Estimates, from a fitted model

For each compound: ML-estimated electron affinity [electronvolts]; ML-estimated linear thermal expansion coefficient [ppm/K]; ML-estimated heat of formation [eV/at.]; ML-estimated volume per atom [Å³ per atom]; ML-estimated melting point [K]
MnH8C2O2I2N4 is 2.60, 23, -0.55, 14.07, 600
Ar0.98Zn0.02 is 0.01, 49, -1.11, 37.9, 88
K2CsSn2Cl7 is 2.36, 33, -1.66, 32.1, 590
AlSiS is 4.15, 7.9, -0.85, 21.3, 1400
ZnHgC4O4P4 is 3.33, 16, -0.59, 18.21, 760
Li3CuH5SN4 is 2.51, 23, -0.38, 10.13, 630
CsAg is 1.68, 39, 0.00, 44.9, 580
Cd0.1Sr0.9Se is 1.95, 15, -2.16, 29.5, 1800